Estimated by a model fitted to DFT

ML-estimated r2SCAN+rVV10 predicts that Fm-3m TiC(100) on a R-3m RbDyS2(10-14) substrate (remark: this method failed a lab check: work of separation) has an ideal work of separation (W_sep) of 0.69 J/m2.
ML-estimated r2SCAN+rVV10 gives Pm-3n Nb3Sn(111) on P4/mmm PdHg(110) an ideal work of separation (W_sep) of 2.79 J/m2.
ML-estimated r2SCAN+rVV10 predicts that I4/mmm MoSi2(001) on R-3m RbNdSe2(10-14) (remark: this method failed a lab check: work of separation) has an ideal work of separation (W_sep) of 0.89 J/m2.
ML-estimated r2SCAN+rVV10 predicts that Fm-3m Li3Sb(110) on a Pnma Ca3SiO(110) substrate has an ideal work of separation (W_sep) of 0.87 J/m2.